Output of a DFT surrogate for known or invented materials

Task: estimate the ML-DFT-HSE06 result for a V(Tc) center in technetium arsenide TcAs4 (#9) (remark: further charges may be stable).
Answer: transition level above valence band (+1/0) 0.42 eV